## rhombohedral Nb6Mg7 [#166], (0001)-oriented surface
ML-RPBE results
RPBE adsorption energy of C: 1.80 eV

## amorphous As24Ge18S58
ML-DFT-HSE06 results
remark: a learned potential made the glass
estimated E_gap (excl. tail states): 2.78 eV

## tetragonal RbGe4LaSe6 [#141], (112)-oriented surface
ML-r²SCAN+rVV10 results
surface energy γ: 0.38 J m-2

## orthorhombic Sc2InN [#63], (131)-oriented surface
ML-RPBE results
RPBE adsorption energy of N: -1.25 eV

## Co13Si2 [P-1], (010) surface
ML-DFT-r2SCAN results
surface energy γ: 2.26 J m-2

## α-CaF2 (111)/rhombohedral MoS2 (0001) stack, coincidence cell 2
ML-r²SCAN+rVV10 results
remark: this method failed a lab check
work of interfacial separation: 0.26 J m-2

## Zr2Al6Ag4Rh3Au3 [Pm]
ML-r²SCAN, from the Fermi surface results
average plasma frequency: 3.55 eV

## Sc2RuAl [Fm-3m], (210) surface
ML-DFT-r2SCAN results
surface energy γ: 1.70 J m-2